These calculated values have been blurred a little, so none is exact

polar orthorhombic hafnium oxide (space group Pca2₁), Si–vacancy defect pair (Si(Hf)–V(Hf)) by approximate HSE06 (remark: the host may rearrange around Si_Hf–v_Hf(0); v_Hf(0) can rearrange into a lower defect; the host may rearrange around v_Hf(0); v_Hf can rearrange into a lower defect) => Eb (positive if bound) for (Si(Hf)-V(Hf)) (q = 0) from Si(Hf) (q = 0) + V(Hf) (q = 0) 1.57 eV